Every entry in this file is a machine-learned estimate of what the listed functional would return, not a calculated or measured result. Some random noise has been added.

The surrogate HSE06 prediction for the trap binding energy (last interstitial only, all species neutral, positive if trapped) of the complex formed when a single Mo interstitial joins the Sn3V cluster in Si is about 1.7 eV.
[surrogate HSE06] The neutral-pair binding energy (positive when the pair is more stable than its separate neutral parts) for the O-on-Si substitution and Au at an interstitial site on neighbouring sites in SiGe, ordered as zinc blende (the real alloy is random) is 2.32 eV.
Surrogate HSE06 puts the binding energy (energy released when two neutral defects form a neutral pair) for the Cu_i defect in the first coordination shell of Br on the O sublattice in TiO2 (P42/mnm) at -0.3 eV.
System: NiAl(110) on Ti-ended aluminium diboride-type TiB2(0001) with an amount of Cl equivalent to 0.75 ML trapped beneath the film (remark: this method has passed no lab check, and failed one on pairs that react); functional: surrogate r2SCAN+rVV10; relaxed work of adhesion: 0.79 J/m2.
The neutral-pair binding energy obtained with surrogate HSE06 for one Au atom in an interstitial position paired with interstitial Sc at nearest-neighbour distance in GaSb is 0.70 eV.
Q: What is the surrogate r2SCAN bulk-to-interface transfer energy (dopant energy at the best interface site minus that in the semiconductor) for an interstitial Au atom located at the Ge(001)/TiSi2 boundary (remark: an idealized interface)? A: -3.1 eV.
For the nearest-neighbour pair of Ta on the Mo sublattice and Re occupying one Mo site in monolayer MoSe2, surrogate HSE06 gives the binding energy (neutral pair relative to its separate neutral parts, positive if bound) as 1.00 eV.
Surrogate r2SCAN+rVV10 | Pt(111) in contact with TiSi-ended Ti5Si3(0001) (Mn5Si3 structure) across an interface containing C impurities at 6.3e14 cm⁻² (remark: this method has passed no lab check, and failed one on pairs that react) | relaxed interfacial work of separation | 3.2 J/m2
The surrogate HSE06 data give the binding energy (cost of moving the two defects far apart, all species neutral) for one H atom in place of a host Ge atom as a nearest neighbour of an interstitial O atom in germanium as about 1.4 eV.
